Output of a DFT surrogate for real and hypothetical materials

Task: estimate the ML-r2SCAN meta-GGA result for Cu3Pt on amorphous SiO2 (remark: a learned potential made the glass).
Answer: unrelaxed work of separation 0.5 J/m2

Q: What does ML-r2SCAN meta-GGA give for a dilute Ru dopant in rhenium (No. 194)?
A: The heat of solution ΔH_sol from the pure element is -0.4 eV.

Q: What does ML-r2SCAN meta-GGA give for a dilute Ca dopant in tungsten?
A: The heat of solution ΔH_sol from the pure element is 3.9 eV.

Task: estimate the ML-r2SCAN meta-GGA result for amorphous Si83Ta17 oxide (remark: a learned potential made the glass).
Answer: ΔE_form -2.9 eV/atom

Q: What does ML-r2SCAN meta-GGA give for the Hf4CuSi (211) surface (No. 124)?
A: The work function φ is 4.0 eV.

Q: What does ML-r2SCAN+rVV10 give for the (110) surface of Tm2AgSb4 (P-4m2)?
A: The surface energy is 0.9 J/m2.

Q: What does ML-r2SCAN+rVV10 with HSE06 band edges give for Ca-terminated calcium stannate (010) covered by osmium(0001)?
A: The barrier height Φ_Bn is 0.7 eV.

Q: What does ML-r2SCAN meta-GGA give for the scandium tantalate (010) surface (No. 13)?
A: The surface energy is 1.0 J/m2.

Q: What does ML-r2SCAN+rVV10 on a learned potential's paths give for migration of the antimony interstitial in Si3Bi2Sb6 (No. 166) (path: the easiest)?
A: The E_m is 0.4 eV.

Task: estimate the ML-r2SCAN meta-GGA result for Hf3Si/amorphous zirconia (remark: a learned potential made the glass).
Answer: unrelaxed work of separation 3.9 J/m2

Task: estimate the ML-r2SCAN meta-GGA result for Zr2Cu/gallium nitride (10-10).
Answer: interfacial energy -0.9 J/m2

Q: What does ML-r2SCAN+rVV10 give for CuP10N2H6I4Cl2 (No. 2)?
A: The electron effective mass is 11 m_0.